Estimated by a model fitted to DFT

the interface between Ni(111) and Sr-terminated SrZrO3(010) was studied in ML-r²SCAN+rVV10 (remark: this method failed a lab check: a work of adhesion's change between two substrates), where its work of separation (WoS) equals 1.3 J/m2. Within ML-r²SCAN+rVV10, a film of monoclinic Ir4Si5(10-1) on hexagonal MnTe(0001) (remark: this method failed a lab check: work of separation) is found to have a work of interfacial separation of 1.23 J/m2. P63/mmc Pt2B(0001) on Fm-3m CoSi2(111) was studied in ML-r²SCAN+rVV10, where its work of interfacial separation equals 3.31 J/m2. Within ML-r²SCAN+rVV10, a film of cubic Ba3SnO(100) on tetragonal SrS2(001) (remark: this method failed a lab check: work of separation) is found to have a work of interfacial separation of 2.41 J/m2. a film of anti-Ruddlesden-Popper Ca4P2O(001) on orthorhombic Ba2PdF6(100) was studied in ML-r²SCAN+rVV10, where its work of interfacial separation equals 1.29 J/m2. Within ML-r²SCAN+rVV10, a film of hexagonal Zr5Al3C(10-11) on anti-ThCr2Si2-type La2BiO2(103) is found to have a work of interfacial separation of 1.87 J/m2. Within ML-r²SCAN+rVV10, a film of fluorite-type NiSi2(111) on hexagonal Ti(0001) is found to have a work of interfacial separation of 3.91 J/m2. Within ML-r²SCAN+rVV10, a film of trigonal Ti2O(01-11) on C15 NdMg2(110) is found to have a work of interfacial separation of 2.09 J/m2. Within ML-r²SCAN+rVV10, a film of cubic Co2MnSi(110) on C15 HfMo2(110) is found to have a work of interfacial separation of 4.26 J/m2. P4/mmm FePt(001) on Pm-3m NbIr3(111) was studied in ML-r²SCAN+rVV10, where its work of interfacial separation equals 4.98 J/m2. a film of D03 LaMg3(110) on tetragonal ZnGa2Se4(100) was studied in ML-r²SCAN+rVV10 (remark: this method failed a lab check: work of separation), where its work of interfacial separation equals 1.37 J/m2. a film of tetragonal PdHg(101) on trigonal Li2ZrF6(10-11) was studied in ML-r²SCAN+rVV10 (remark: this method failed a lab check: work of separation), where its work of interfacial separation equals 0.27 J/m2. Within ML-r²SCAN+rVV10, a film of bcc W(110) on cubic PtSn2(111) is found to have a work of interfacial separation of 2.52 J/m2. Within ML-r²SCAN+rVV10, Fd-3m LuRh2(111) on P-3m1 ZrTe2(0001) is found to have a work of interfacial separation of 1.69 J/m2. a film of tetragonal YSi2(103) on stannite Ag2ZnSnS4(001) was studied in ML-r²SCAN+rVV10 (remark: this method failed a lab check: work of separation), where its work of interfacial separation equals 0.88 J/m2. a film of hexagonal Zr(10-11) on hexagonal Ti(10-10) was studied in ML-r²SCAN+rVV10, where its work of interfacial separation equals 3.92 J/m2. Fd-3m YPt2(111) on P63mc BeO(0001)B was studied in ML-r²SCAN+rVV10 (remark: this method failed a lab check: work of separation), where its work of interfacial separation equals 2.91 J/m2. Within ML-r²SCAN+rVV10, a film of orthorhombic Ba2ZnBi2(010) on cubic Rb2TeCl6(100) is found to have a work of interfacial separation of 0.31 J/m2. Within ML-r²SCAN+rVV10, a film of fcc Cu(111) on rhombohedral GaF3(0001) (remark: this method failed a lab check: work of separation) is found to have a work of interfacial separation of 1.41 J/m2. a film of cubic Mg2Sn(110) on orthorhombic LaYO3(001) was studied in ML-r²SCAN+rVV10, where its work of interfacial separation equals 1.42 J/m2. Pm-3m YAg(110) on Pm-3m HoMg(100) was studied in ML-r²SCAN+rVV10, where its work of interfacial separation equals 1.99 J/m2. Within ML-r²SCAN+rVV10, Pm-3m ZrRh3(100) on P4/nmm Ta2Se(001) is found to have a work of interfacial separation of 1.67 J/m2. a film of tetragonal NbPd3(001) on δ-ZnCl2(100) was studied in ML-r²SCAN+rVV10 (remark: this method failed a lab check: work of separation), where its work of interfacial separation equals 1.52 J/m2. a film of fcc Cu(111) on cubic NiMnSb(111) was studied in ML-r²SCAN+rVV10, where its work of interfacial separation equals 2.83 J/m2.